Zn3Zr2HfN6 [Pna2_1] / ML-r2SCANh / estimated bandgap energy 3.4 eV
Ba4Ga6O12Te [I-43m] / ML-r2SCAN meta-GGA / estimated bandgap energy 2.5 eV
CaYAuTe3 [C2/m] / ML-r2SCAN+rVV10 / estimated bandgap energy 0.3 eV
Mn2Zn3V4 [P-4m2] / ML-r2SCAN+rVV10 / estimated bandgap energy 0.0 eV
Hf6Mn3Ir25Pd2Au2 [C2/m] / ML-r2SCAN meta-GGA / estimated bandgap energy 0.0 eV
Cu6PdIr8 [Pmmm] / ML-r2SCAN meta-GGA / estimated bandgap energy 0.0 eV
Y4MgPd5 [P4/mmm] / ML-r2SCAN meta-GGA / estimated bandgap energy 0.0 eV
Ti5VIrBi [R3m] / ML-r2SCAN meta-GGA / estimated bandgap energy 0.0 eV
Rh2Pd3Pt2 [P-1] / ML-r2SCAN meta-GGA / estimated bandgap energy 0.0 eV
WSiO5 [P21/c] / ML-r2SCAN+rVV10 / estimated bandgap energy 2.9 eV
Cs3Bi2P3S12 [P2_1/c] / ML-r2SCAN+rVV10 / estimated bandgap energy 2.4 eV
MgW2B6 [Immm] / ML-r2SCAN meta-GGA / estimated bandgap energy 0.0 eV